Estimates from a network trained on simulations

* Ti0.67Ge0.23Si0.1Ox glass: ML-r2SCAN+rVV10 (remark: a learned potential made the glass) ΔE_f -2.88 eV per atom